# Properties predicted by machine learning for materials that may not exist (not first-principles results)

amorphous As18Ga11Se71 by an ML model of a learned potential → density 4.33 g cm⁻³
a-GeAsSbS (atomic ratio Ge:As:Sb:S = 13:29:4:54) by an ML model of a learned potential → density 3.13 g cm⁻³
a-SiSbTeSe (atomic ratio Si:Sb:Te:Se = 11:13:31:45) by an ML model of a learned potential → density 4.68 g cm⁻³
amorphous Al90Sc10 oxide by an ML model of a learned potential → density 3.04 g cm⁻³
a-Ti₂₁.₃Si₁₂O₆₆.₇ by an ML model of a learned potential → density 3.32 g cm⁻³
a-GaSiTeSe (atomic ratio Ga:Si:Te:Se = 11:4:67:18) by an ML model of a learned potential → density 5.24 g cm⁻³
amorphous Sb62Al29Ta9 oxynitride with 6% N by an ML model of a learned potential → density 4.78 g cm⁻³
amorphous Si59Sr27Ta14 oxynitride with 36% N by an ML model of a learned potential → density 4.09 g cm⁻³
a-GaAlGeS (atomic ratio Ga:Al:Ge:S = 9:7:61:23) by an ML model of a learned potential → density 4.24 g cm⁻³
a-Si–Ta–O–N (23.4 at.% Si, 12.1 at.% Ta, 39.3 at.% O and 25.2 at.% N) by an ML model of a learned potential → density 4.57 g cm⁻³
a-Si₂₂.₁Y₈.₂Al₅.₃O₆₄.₄ by an ML model of a learned potential → density 2.97 g cm⁻³
a-Si–Y–Al–Ti–O–N (12.5 at.% Si, 12.9 at.% Y, 10.8 at.% Al, 4 at.% Ti, 42.5 at.% O and 17.3 at.% N) by an ML model of a learned potential → density 3.79 g cm⁻³